Estimates, from a fitted model

compound | ML-estimated ΔH_f [eV/atom]
nickel arsenide Ni0.95As0.05: -0.03
vanadium oxide V5O8: -2.55
Pnma YbScO3: -3.83
magnesium molybdenum sulfide Mg3MoS6: -1.16
Er2PdBr8: -1.62
cerium lanthanum oxide Ce0.82La0.18O1.925: -3.80
TeCo: -0.20
CaHF: -2.46
Pd-Ru compound Pd2Ru: 0.06
ytterbium titanium selenide Yb4TiSe8: -1.73
manganese cobalt silver oxide Mn2Co5AgO10: -1.47
Al0.94Ga0.06Se0.99: -0.93
Hf-Ni-Co compound HfNi2Co: -0.42
GeSb2S4: -0.31
rubidium sodium lanthanum chloride Rb2NaLaCl6: -2.44
silver silicide Ag3Si: 0.04
gallium carbide GaC: 0.21
HfCu3: -0.17
Y2Ni2O5: -2.69
Fe-Rh compound FeRh3: -0.09
thallium dysprosium manganese telluride TlDyMnTe3: -0.91
molybdenum bromide MoBr5: -0.57
YScMoO6: -3.10
PrNO4: -1.80